According to ML-r²SCAN+rVV10, a-GeSiTeSe (atomic ratio Ge:Si:Te:Se = 10:13:11:66) (remark: a learned potential made the glass) has a Young's modulus E of 13.1 GPa.
At the ML-r²SCAN+rVV10 level, a film of trigonal HfS2 (0001) on cubic Ca (111) (remark: this method failed a lab check) shows an interface separation energy of 1.78 J/m².
At the ML-HSE06 level, Sn incorporated on the In sublattice in calcium indium oxide (space group Fd-3m) (remark: further charges may be stable) shows a (1+/0) CTL above the VBM of 3.57 eV.
At the ML-r2SCAN level, a pair of Sc_La and La_Sc antisite defects in La8Y3ScNi8 (space group Pbam) (charge: 0) shows a swap energy ΔE_swap for two nearby atoms of 0.16 eV.
At the ML model of the study of a defect (r²SCAN, against HSE06's band edges) level, interstitial N in GeBeO2 (space group R-3c) (remark: further charges may be stable) shows an energy of formation of the defect with the Fermi energy at the gap centre, in the growth limit that favours it of 3.29 eV.
According to ML-HSEsol, HAuBr2 (space group Ibam) has a total (electronic + ionic) dielectric constant of 5.89.
At the ML-r²SCAN with HSE06 band edges level, a native Hf interstitial in Hg2HfO4 (space group Pnma) (remark: further charges may be stable) shows a (1+/0) CTL above the VBM of 2.36 eV.
According to ML-r²SCAN+rVV10 with HSE06 band edges, the WS2 monolayer/NiSi2 (111) interface (remark: this method failed a lab check) has a Schottky barrier height for electrons of 0.75 eV.
At the ML-r2SCAN level, a pair of In_La and La_In antisite defects in LaMo2In (space group Fm-3m) (charge: 0) shows a swap energy ΔE_swap for two nearby atoms of 0.52 eV.
According to ML-r2SCAN, Be2AsN3 (space group Cmc2_1) (at 300 K) has a k_L (no isotope scattering) of 80 W m⁻¹ K⁻¹.
According to ML-r2SCAN, BeAuAl2 (space group P4/mmm) has a plasma energy of 8.20 eV.
According to ML-r2SCAN, SrPtTa2O7 (space group Pnma) has an electron effective mass of 0.81 m_e.